Estimates, from a fitted model

ML-estimated C11 [gigapascals]
Er0.5Eu0.5Cl (Pm-3m) = 66
LaGe3 = 107
SrRbF3 = 87
Ag9AlK4Se8 = 55
Ni0.799Cu0.141O = 289
CoSb2Pb3O9 = 159
Cu5CoVP15 = 186
Sc0.96Ho0.04Ru = 238
Yb3InGe3O12 = 256
ZnCs2F4 (I4/mmm) = 60
ZrFeSe3Cl12 = 21.1
H1.76As0.24 = 8.8
BGe = 223
CrAlCo3Gd = 215
BAu = 190
Ag0.99Au0.01 = 126
Hg2MnZrF8 = 97
Mo3Sb3.7Te3.3 (Im-3m) = 166
BaCsF3 = 66
Al3Zr5 = 183
Zn0.85Au0.15 = 150
CuMnGd2 = 80
Zn0.97Cd0.03Cu = 133
LaGePd = 129